Surrogate-model predictions for real and hypothetical materials (not simulated directly).

- ZrNi deposited on F-terminated diamond(001): ML-r2SCAN energy per unit interface area -2.41 J/m2
- Ti₅Si₃ deposited on BAs(001): ML-r2SCAN energy per unit interface area 0.98 J/m2
- VB on AlAs(001): ML-r2SCAN energy per unit interface area 2.45 J/m2
- Er₅Si₃ deposited on Si(111), with Be segregated at the interface: ML-r2SCAN energy per unit interface area 0.53 J/m2
- Ir deposited on AlSb(110): ML-r2SCAN energy per unit interface area 0.03 J/m2
- TiAl₃ deposited on InAlAs₂(110): ML-r2SCAN energy per unit interface area 1.06 J/m2
- ZrCu5 on GaP(110): ML-r2SCAN energy per unit interface area 0.52 J/m2
- Y₂In deposited on GaN(10-10): ML-r2SCAN energy per unit interface area -0.91 J/m2
- ScPt₃ deposited on AlN(10-10): ML-r2SCAN energy per unit interface area 1.88 J/m2
- Ta₂AlC deposited on 6H-SiC(0001): ML-r2SCAN energy per unit interface area 0.57 J/m2
- ZrNi2Ga on InGaAs2(110): ML-r2SCAN energy per unit interface area 0.39 J/m2
- ScNi deposited on Si(111), with Sb segregated at the interface: ML-r2SCAN energy per unit interface area -0.41 J/m2
- NbNi₃ deposited on In₂AsP(110): ML-r2SCAN energy per unit interface area 0.70 J/m2
- Pd2B on ZnSe(001): ML-r2SCAN energy per unit interface area 0.91 J/m2
- Ni₂In₃ deposited on diamond(001): ML-r2SCAN energy per unit interface area 4.54 J/m2
- ScAu deposited on CdTe(001): ML-r2SCAN energy per unit interface area -0.03 J/m2
- VSn₂ deposited on 3C-SiC(110): ML-r2SCAN energy per unit interface area 2.24 J/m2
- Os deposited on AlGaN₂(10-10): ML-r2SCAN energy per unit interface area 3.47 J/m2
- HfAl₃ deposited on GaSb(001): ML-r2SCAN energy per unit interface area 1.09 J/m2
- PdIn on diamond(110): ML-r2SCAN energy per unit interface area 4.65 J/m2
- ScAg₄ deposited on InAs(001): ML-r2SCAN energy per unit interface area 0.17 J/m2
- RhTe2 on AlN(0001): ML-r2SCAN energy per unit interface area 1.99 J/m2
- Pd2As on CdS(10-10): ML-r2SCAN energy per unit interface area 0.74 J/m2
- VP₄ deposited on SiGe(001): ML-r2SCAN energy per unit interface area 1.05 J/m2